Estimates, from a fitted model

Columns: ML-estimated lattice constant a [Å]; ML-estimated bulk modulus [GPa]; ML-estimated mean atomic volume [Å³]
NdMnAl (P63/mmc) is 6.25 60 21.2
Cu3AsN (I4/mcm, no. 140) is 5.96 110 13.00
SnIrS (P4/nmm) is 5.56 150 18.49
Ba4LiNb2.4Ta0.6O12 (P63mc, no. 186) is 5.85 120 13.86
CeCdZn2 (Fm-3m, no. 225) is 6.7 65 21.4
ZnH2PbO4 (R-3) is 6.15 90 10.60
EuTa4S8 (P63/mmc, no. 194) is 6.8 80 19.77
LaRh3N (Pm-3m) is 4.20 180 14.94
Ni0.94Zn0.06O (Fm-3m, no. 225) is 4.43 190 9.17
MgGa2C2 (P-3m1, no. 164) is 3.39 120 12.13
Yb1.97Pb0.03Ge2O7 (Fd-3m) is 9.5 210 10.95
Al0.7565Co0.1335O2 (P6/mmm, no. 191) is 6.00 140 10.77
Ga2Ag (P4/mmm, no. 123) is 4.24 79 17.70
Gd3MnAlS7 (P63) is 9.8 67 21.1
WN0.3S1.7 (P63/mmc, no. 194) is 4.24 64 17.48
DyIr2Pb (Fm-3m, no. 225) is 6.16 160 18.98
Co5Cu (I4/mcm) is 3.08 170 11.21
SrSn4CuO10 (P4/ncc, no. 130) is 7.3 140 12.65
Mg12ZnTe6 (R-3m) is 8.9 39 26.5
AgLaO2 (R-3m, no. 166) is 3.78 90 19.29
ThSi2-type YbSi2 is 4.14 90 18.42
Cd4MgCo (F-43m) is 9.6 73 19.48
NdNi2Cl2 (I4/mmm) is 3.88 49 19.58
NdCu2Ge2 (I4/mmm, no. 139) is 4.13 100 17.32